Q: What does ML-r2SCAN+rVV10 give for monolayer WSSe (S side down) on Co(0001)?
A: The unrelaxed W_sep is 1.12 J m⁻².

Task: estimate the ML-r2SCAN+rVV10 with HSE06 band edges result for Pnma Bi2S3(100) on R-3c AlF3(10-14).
Answer: VBO (film relative to the substrate) 5.46 eV

Q: What does ML-DFT-r2SCAN give for a film of SrCo on a-ZrO2 (remark: a learned potential made the glass; this method failed a lab check)?
A: The effective workfunction Φ_eff is 3.54 eV.

Task: estimate the ML-DFT-r2SCAN result for Fe4CeSi12 (No. 160).
Answer: formation energy -0.24 eV per atom